Neural-network predictions:

crystal & method & remark & formation energy [eV/atom] \\
\hline
glassy As$_{29}$Te$_{46}$Se$_{25}$ & ML-r²SCAN+rVV10 & a learned potential made the glass & 0.1 \\